Machine-learning estimates, not calculations

Pnma Co2Si(001) on Pnma SrCaSi(100) was studied in ML-r2SCAN+rVV10 (remark: this method failed a lab check: work of separation), where its work of separation per unit area equals 1.68 J m-2.
Within ML-r2SCAN+rVV10, a Pt3Ge(101)/YFeO3(110) junction (remark: this method failed a lab check: work of separation) is found to have a work of separation per unit area of 1.95 J m-2.
Within ML-r2SCAN+rVV10, a ZrMo2(111)/MgAg(100) junction is found to have a work of separation per unit area of 3.1 J m-2.
the CuPd(110)/Li2CO3(001) (zabuyelite type) interface was studied in ML-r2SCAN+rVV10 (remark: this method failed a lab check: a work of adhesion's change between two substrates), where its interface separation energy equals 0.51 J m-2.
I4/mmm In(001) on P6/mmm YCo5(10-10) was studied in ML-r2SCAN+rVV10, where its work of separation per unit area equals 3.14 J m-2.
Within ML-r2SCAN+rVV10, a Cr3C2(101)/Fe(110) junction is found to have a work of separation per unit area of 4.89 J m-2.
Fd-3m ScNi2(111) on P-3m1 BaMg2Sb2(0001) was studied in ML-r2SCAN+rVV10 (remark: this method failed a lab check: work of separation), where its work of separation per unit area equals 2.35 J m-2.
Within ML-r2SCAN+rVV10, a BiOCl(001)/Cu3TaSe4(100) junction is found to have a work of separation per unit area of 0.51 J m-2.
Within ML-r2SCAN+rVV10, P63/mmc Os(10-11) on R-3c Ga2O3(01-12) (remark: this method failed a lab check: work of separation) is found to have a work of separation per unit area of 2.17 J m-2.
a Rb2TeCl6(100)/Li3Sb(100) junction was studied in ML-r2SCAN+rVV10, where its work of separation per unit area equals 0.84 J m-2.
a LaSb(100)/ZrSi2(001) junction was studied in ML-r2SCAN+rVV10, where its work of separation per unit area equals 1.28 J m-2.
Fm-3m LaH2(111) on Pm-3m HoRh(100) was studied in ML-r2SCAN+rVV10, where its work of separation per unit area equals 2.67 J m-2.
Within ML-r2SCAN+rVV10, the NiAl(110)/CaTiO3(100) (orthorhombic perovskite type) interface (remark: this method failed a lab check: a work of adhesion's change between two substrates) is found to have an interface separation energy of 1.25 J m-2.
a PdSi(011)/LaPd3(100) junction was studied in ML-r2SCAN+rVV10, where its work of separation per unit area equals 3.49 J m-2.
Within ML-r2SCAN+rVV10, P21/m PbTi3O7(001) on P21/c BaO2H2(001) is found to have a work of separation per unit area of 1.58 J m-2.
Within ML-r2SCAN+rVV10, a Rb2S(111)/BaSiO3(001) junction is found to have a work of separation per unit area of 0.46 J m-2.